Predictions of a model fitted to DFT for materials that may not exist (not calculations)

crystal  space group  system  method  remark  result
monoclinic sodium tantalum oxide NaTa₃O₈  C2/c  oxygen self-interstitial  ML-hybrid DFT (HSE06)  further charges may be stable  transition level ε(+/0) measured from the VBM 1.60 eV
KU(TeO4)2  P63/mmc  -  ML-r2SCAN+U  -  predicted band gap E_g 2.25 eV
Y2ThSiON4  Cmc21  -  ML-DFT (r2SCAN)  -  enthalpy of formation -2.13 eV per atom
rhombohedral K₂Zn₄Ag₂SnS₈  R3̄m  -  ML-hybrid DFT (HSE06)  -  ion-clamped dielectric constant 5.32
triclinic Fe₈TaO₄(PO₄)₇  P1  -  ML-DFT (r2SCAN)  -  bulk elastic modulus 12.1 GPa
BiOBr monolayer on a PtTe₂ electrode  -  -  ML-r2SCAN+rVV10 with HSE06 band edges  this method failed a lab check  n-type barrier height -0.28 eV
Zn(0001) on MgCO3(10−14) (calcite structure)  -  -  ML-r2SCAN+rVV10  this method failed a lab check  work of separation 0.36 J/m^2
TiAl(101) on NaF(001) (rock salt structure)  -  -  ML-r2SCAN+rVV10  this method failed a lab check  work of separation 0.44 J/m^2